## Mg5I2O12 [R-3], O vacancy, in the growth that favours it most
ML-r2SCAN with HSE06 band edges results
remark: further charges may be stable
defect formation energy with EF halfway between the VBM and CBM: 1.9 eV

## (010) monoclinic Hg2MgSe3 surface [#9]
ML-r2SCAN+rVV10 results
γ_surf: 0.4 J/m2